According to ML-DFT (r2SCAN), Sc2NiSi [P21/m] has an estimated band gap of 0.00 eV.